Estimates, from a fitted model

# ML-estimated direct gap [electron volts]
potassium sodium chloride K0.8Na0.2Cl, 7.89
potassium platinum hydride K2PtH6, 4.97
TlH6C3N4Cl, 4.66
Na3Al2Br10O, 4.02
Os-In compound OsIn2, 1.05
osmium palladium oxide OsPd2O4, 0.43
CrSe3Si, 1.80
ClSi2, 2.07
lithium beryllium nitride Li0.01Be3N1.99, 4.63
strontium thulium cobalt selenide SrTmCoSe3, 1.52
strontium holmium copper oxide SrHoCuO3, 3.76
SnTe0.79Se0.21, 0.02
K3Zr2CuSe12, 1.52
calcium hafnium magnesium nitride Ca9HfMgN8, 2.88
samarium thallium chloride SmTl3Cl6, 4.38
Mg2Si0.92Ge0.08, 1.68